Output of a DFT surrogate for possibly hypothetical materials (not simulated directly)

melt-quenched amorphous Si0.59Y0.31Sc0.1O1.563N0.155 by ML-DFT-HSE06 (remark: a learned potential made the glass) -> estimated gap with tail states 5.02 eV
amorphous SiO2/HfO2 interface modified by an oxide layer of 75 at.% Yb and 25 at.% Zr on a cation basis by ML-DFT-r2SCAN (remark: a learned potential made the glass; this method failed a lab check; the HfO2 is largely crystalline) -> threshold shift -0.199 V
amorphous As35Se65 by ML-r2SCAN+D3 (remark: a learned potential made the glass) -> estimated gap without tail states 1.67 eV
Hf2La (P6/mmm, No. 191) by ML-DFT-r2SCAN -> mean linear thermal expansion at 300 K 8.0 ppm/K